Predictions of a model fitted to DFT for materials that may not exist (not calculations).

TaCa$_{2}$Li$_{3}$O$_{6}$ (Fddd) by ML-PBE0 → static permittivity 23.8
Pb(001) on LaGaO3(120) (orthorhombic perovskite structure) by ML-r2SCAN+rVV10 with HSE06 band edges → electron barrier 2.11 eV
Au$_{5}$Mo$_{2}$SiB$_{2}$ (P4/mbm), neutral vacancy on the boron sublattice, B-rich regime by ML-r2SCAN → defect formation energy -0.01 eV
Bi$_{6}$HfO$_{16}$P$_{2}$ (C2), interstitial selenium, Δμ at the growth limit of lowest defect ΔH$_{f}$ by ML-r2SCAN with HSE06 band edges (remark: further charges may be stable) → formation energy with Fermi level in mid gap 2.66 eV
BaO–HfO$_{2}$–SiO$_{2}$ glass (68 mol% BaO, 21 mol% HfO$_{2}$, 11 mol% SiO$_{2}$) by ML-r2SCAN with HSE06's shift (remark: a learned potential made the glass; this method failed a lab check) → estimated Tauc gap 4.63 eV
W$_{7}$Rh$_{48}$Ni$_{16}$Hf (P$\bar{6}$) by ML-r2SCAN → bulk modulus 264 GPa
B$_{0.41}$Si$_{0.35}$Al$_{0.24}$O$_{0.67}$N$_{0.67}$ glass by ML-r2SCAN (remark: a learned potential made the glass) → static dielectric constant 6.29
Na$_3$Er$_2$IrS$_6$ (#12), Cl replacing S ($\mathrm{Cl_{S}}$) by ML-HSE06 (remark: further charges may be stable; 4f levels left out) → transition level above valence band (+1/0) 1.84 eV
Pt6Ga2H (P4/mmm) by ML-r2SCAN → bulk modulus 228 GPa
Ir(111)/Ta$_{2}$Si(101) by ML-r2SCAN+rVV10 (remark: this method failed a lab check) → work of separation 5.41 J/m²
ScCuPbSe$_{3}$ (Cmcm) by ML-r2SCAN+rVV10 → hole mass 0.75 m_e
Re(10$\bar{1}$0)/CaCN$_{2}$(01$\bar{1}$2) by ML-r2SCAN+rVV10 (remark: this method failed a lab check) → work of separation 1.25 J/m²
ReHgCl$_{6}$ (P3$_{1}$12) by ML-r2SCAN+rVV10 → energy of formation -0.84 eV/atom
Cmc21 BaMgF4(010) on P-3m1 MgO2H2(0001) by ML-r2SCAN+rVV10 (remark: this method failed a lab check) → work of separation 0.44 J/m²
Cu$_{4}$AuS$_{2}$Br$_{2}$(110) surface (P$\bar{1}$) by ML-r2SCAN+rVV10 → surface energy 0.32 J/m2
IrMgBa$_{2}$O$_{6}$ (P4$_{2}$/m) by ML-HSE06 → estimated band gap 1.67 eV
C11H12N4O3S (P-1), at 300 K by ML-r2SCAN → isotopically pure lattice thermal conductivity 1.51 W/(m K)
HfSi$_{23}$O$_{48}$ (C2/m) by ML-r2SCAN → shear modulus 82 GPa
ZnSn(211) surface (Pm$\bar{3}$m) by ML-r2SCAN → work function 4.29 eV
Cd3MoSe4 (P-42m) by ML-HSE06 → estimated band gap 0.16 eV
cadmium in gold at 450 K by ML-r2SCAN → free energy of segregation to grain boundaries -0.24 eV
Bi$_{2}$OS$_{2}$ (P4/nmm), antimony replacing sulfur, Δμ at the growth limit of lowest defect ΔH$_{f}$ by ML-r2SCAN+rVV10 with HSE06 band edges (remark: further charges may be stable) → formation energy with Fermi level in mid gap 1.37 eV
CaMn2Ru4O11 (C2/c) by ML-r2SCAN+U → shear modulus 69 GPa
NdScO$_{3}$(100)/Zr$_{3}$GeO$_{8}$(101) by ML-r2SCAN+rVV10 (remark: this method failed a lab check) → work of separation 2.12 J/m²